Surrogate-model predictions

We ran ML-predicted r2SCAN+rVV10 on cubic lanthanum tristannide (111)/α2-Ti3Al(0001) and found that its work of separation is 2.7 J/m².
We ran ML-predicted r2SCAN+rVV10 on hexagonal titanium(10-10)/rock-salt lanthanum bismuthide (100) and found that its work of separation is 2.1 J/m².
When orthorhombic SRO(100)/cubic MgPd(110) is calculated with ML-predicted r2SCAN+rVV10, the work of separation is 2.1 J/m².
When rhombohedral GST124(0001)/rhombohedral boron(10-11) is calculated with ML-predicted r2SCAN+rVV10, the work of separation is 1.7 J/m².
When Pm-3m ThTe(110) on Cmcm CaAg(001) is calculated with ML-predicted r2SCAN+rVV10, the work of separation is 1.5 J/m².
We ran ML-predicted r2SCAN+rVV10 on orthorhombic BaPd(010)/cubic YbHg(100) and found that its work of separation is 1.4 J/m².
When CuPd(110) on Sr2TiO4(001) (K2NiF4 structure) is calculated with ML-predicted r2SCAN+rVV10 (remark: this method failed a lab check: a work of adhesion's change between two substrates), the work of separation is 1.1 J/m².
When Fm-3m YP(100) on Fd-3m ZnGa2O4(100) is calculated with ML-predicted r2SCAN+rVV10 (remark: this method failed a lab check: work of separation), the work of separation is 1.9 J/m².
When cubic LaNi2(110)/cubic lanthanum hafnate (110) is calculated with ML-predicted r2SCAN+rVV10 (remark: this method failed a lab check: work of separation), the work of separation is 1.3 J/m².
We ran ML-predicted r2SCAN+rVV10 on Fm-3m Th(100) on F-43m InP(110) (remark: this method failed a lab check: work of separation) and found that its work of separation is 2.3 J/m².
We ran ML-predicted r2SCAN+rVV10 on L12 trinickel silicide (111)/MAX-phase Zr2InN(0001) and found that its work of separation is 4.8 J/m².
We ran ML-predicted r2SCAN+rVV10 on I41/a SrWO4(101) on R-3m GaGeTe(0001) and found that its work of separation is 0.3 J/m².
When orthorhombic platinum silicide (101)/cubic ruthenium aluminide (111) is calculated with ML-predicted r2SCAN+rVV10, the work of separation is 3.9 J/m².
We ran ML-predicted r2SCAN+rVV10 on gallium(010)/vanadium carbide (001) (remark: this method has passed no lab check, and failed one on pairs that react) and found that its work of separation is 1.5 J/m².
We ran ML-predicted r2SCAN+rVV10 on cubic TmAu(100)/tetragonal diiron boride (101) and found that its work of separation is 3.4 J/m².
When Pm-3m CuAu3(100) on Fm-3m PtSn2(111) is calculated with ML-predicted r2SCAN+rVV10, the work of separation is 2 J/m².
We ran ML-predicted r2SCAN+rVV10 on hexagonal magnesium(10-10)/perovskite gadolinium scandate (100) (remark: this method failed a lab check: work of separation) and found that its work of separation is 1.3 J/m².
We ran ML-predicted r2SCAN+rVV10 on cubic thorium mononitride (100)/orthorhombic Ti9Se2(100) and found that its work of separation is 2.6 J/m².
We ran ML-predicted r2SCAN+rVV10 on rhombohedral Pt2Te3(0001)/cubic potassium hexachloroplatinate (111) (remark: this method failed a lab check: work of separation) and found that its work of separation is 0.3 J/m².
We ran ML-predicted r2SCAN+rVV10 on Fm-3m PbSe(100) on F-43m ErNiSb(110) and found that its work of separation is 1.3 J/m².
When hexagonal sodium arsenide (10-10)/monoclinic hafnium trisulfide (001) is calculated with ML-predicted r2SCAN+rVV10, the work of separation is 0.4 J/m².
When tetragonal Hf2Ge(112)/rhombohedral alumina(01-12) is calculated with ML-predicted r2SCAN+rVV10 (remark: this method failed a lab check: work of separation), the work of separation is 2 J/m².
When cubic ZrMo2(110)/hexagonal ruthenium(10-11) is calculated with ML-predicted r2SCAN+rVV10, the work of separation is 5.4 J/m².
We ran ML-predicted r2SCAN+rVV10 on β-Zr2N2S(0001)/hexagonal gallium nitride (10-10) and found that its work of separation is 1.4 J/m².
We ran ML-predicted r2SCAN+rVV10 on cubic iridium(111)/orthorhombic potassium trisulfide (010) (remark: this method failed a lab check: work of separation) and found that its work of separation is 2.1 J/m².
We ran ML-predicted r2SCAN+rVV10 on cubic actinium dihydride (110)/cubic LuMg(100) and found that its work of separation is 1.5 J/m².
We ran ML-predicted r2SCAN+rVV10 on P63/mmc Mg(0001) on P-3m1 La2O2S(0001) (remark: this method failed a lab check: work of separation) and found that its work of separation is 0.7 J/m².
We ran ML-predicted r2SCAN+rVV10 on bcc tantalum(110)/cubic LaZn(100) and found that its work of separation is 3.3 J/m².
When C15 YNi2(100)/ferroelectric orthorhombic zirconia(100) is calculated with ML-predicted r2SCAN+rVV10 (remark: this method failed a lab check: work of separation), the work of separation is 2.4 J/m².
When hexagonal tungsten carbide (11-20)/tetragonal Ta2Ni(101) is calculated with ML-predicted r2SCAN+rVV10, the work of separation is 5.4 J/m².
When barium(110)/niobium monoboride (111) is calculated with ML-predicted r2SCAN+rVV10 (remark: this method has passed no lab check, and failed one on pairs that react), the work of separation is 1.9 J/m².
We ran ML-predicted r2SCAN+rVV10 on cubic Co2MnSi(110)/orthorhombic Ba2ZnAs2(010) (remark: this method failed a lab check: work of separation) and found that its work of separation is 1.2 J/m².